Estimated by a model fitted to DFT

formula, symmetry, case, theory, result
m-HfO2, -, single C interstitial and the Se_O substitutional defect side by side, ML-estimated HSE06, energy gain upon Se_O(+2) + C_i(+4) → Se_O–C_i(+6) -1.09 eV
SiC, -, "I_C + V_C complex, q = -1, 3C", ML-HSE06, kinetic barrier to long-range diffusion 4.83 eV
α-quartz SiO2, -, interstitial Pd [+2], ML-estimated HSE06, migration barrier 0.51 eV
InP, F-43m, "mobile interstitial N with charge -1, zinc-blende", ML-r2SCAN, rate-limiting migration barrier 1.58 eV